Surrogate-model predictions

We ran ML-predicted r2SCAN+rVV10 on orthorhombic W₂C(101) covered by fcc Co(110) and found that its work of separation is 5.09 J/m². We ran ML-predicted r2SCAN+rVV10 on tetragonal BiOBr(001) covered by antiperovskite Ti₃AlN(100) (remark: this method failed a lab check: work of separation) and found that its work of separation is 0.72 J/m². We ran ML-predicted r2SCAN+rVV10 on P63/mmc Cr2AlC(0001) on Fm-3m NiSi2(111) and found that its work of separation is 4.17 J/m². When Ti(0001) bonded to TiO₂(101) (rutile type) is calculated with ML-predicted r2SCAN+rVV10 (remark: this method failed a lab check: a work of adhesion's change between two substrates), the work of separation is 3.54 J/m².